Predictions of a model fitted to DFT for real and hypothetical materials (not calculations):

| compound | space group | method | refractive index at 589 nm |
|---|---|---|---|
| Cs₇Sc₂In₁₄Au₇S₃₇ | C2/c | ML-r2SCAN+rVV10 shifted to the HSE06 gap | 2.6 |